{"formula": "amorphous Si–Al–La–O (15.8 at.% Si, 12.5 at.% Al, 8.5 at.% La and 63.2 at.% O)", "xc": "ML-DFT (r2SCAN)", "remark": "a learned potential made the glass", "formation energy per atom (ΔE_f) [eV per atom]": -3.2}
{"formula": "amorphous Si–Ti–Y–O–N (29.6 at.% Si, 3.5 at.% Ti, 1.7 at.% Y, 58 at.% O and 7.2 at.% N)", "xc": "ML-DFT (r2SCAN)", "remark": "a learned potential made the glass", "formation energy per atom (ΔE_f) [eV per atom]": -2.7}
{"formula": "amorphous La–Mg–Si–Ti–O (18.8 at.% La, 10.8 at.% Mg, 7.6 at.% Si, 2.8 at.% Ti and 59.9 at.% O)", "xc": "ML-DFT (r2SCAN)", "remark": "a learned potential made the glass", "formation energy per atom (ΔE_f) [eV per atom]": -3.3}
{"formula": "amorphous La–Ti–Si–O (17.4 at.% La, 13 at.% Ti, 5.8 at.% Si and 63.8 at.% O)", "xc": "ML-DFT (r2SCAN)", "remark": "a learned potential made the glass", "formation energy per atom (ΔE_f) [eV per atom]": -3.4}
{"formula": "amorphous SbSeS (atomic ratio Sb:Se:S = 8:84:8)", "xc": "ML-r²SCAN+D3", "remark": "a learned potential made the glass", "formation energy per atom (ΔE_f) [eV per atom]": 0.1}
{"formula": "amorphous Si–Mg–O–N (20.7 at.% Si, 20.7 at.% Mg, 51.6 at.% O and 7 at.% N)", "xc": "ML-DFT (r2SCAN)", "remark": "a learned potential made the glass", "formation energy per atom (ΔE_f) [eV per atom]": -2.7}
{"formula": "amorphous Si52Mg33Ta15 oxide", "xc": "ML-DFT (r2SCAN)", "remark": "a learned potential made the glass", "formation energy per atom (ΔE_f) [eV per atom]": -2.9}
{"formula": "amorphous Si–La–Y–O–N (20 at.% Si, 13.5 at.% La, 5 at.% Y, 49.2 at.% O and 12.3 at.% N)", "xc": "ML-DFT (r2SCAN)", "remark": "a learned potential made the glass", "formation energy per atom (ΔE_f) [eV per atom]": -3.0}
{"formula": "amorphous Si–Sc–O–N (36.5 at.% Si, 0.37 at.% Sc, 42.3 at.% O and 20.83 at.% N)", "xc": "ML-DFT (r2SCAN)", "remark": "a learned potential made the glass", "formation energy per atom (ΔE_f) [eV per atom]": -2.2}
{"formula": "amorphous Sb53Mg47 oxynitride with 12% N", "xc": "ML-DFT (r2SCAN)", "remark": "a learned potential made the glass", "formation energy per atom (ΔE_f) [eV per atom]": -2.0}
{"formula": "amorphous GaGeS (atomic ratio Ga:Ge:S = 13:12:75)", "xc": "ML-r²SCAN+D3", "remark": "a learned potential made the glass", "formation energy per atom (ΔE_f) [eV per atom]": -0.2}
{"formula": "amorphous As74Mg15Al11 oxide", "xc": "ML-DFT (r2SCAN)", "remark": "a learned potential made the glass", "formation energy per atom (ΔE_f) [eV per atom]": -2.1}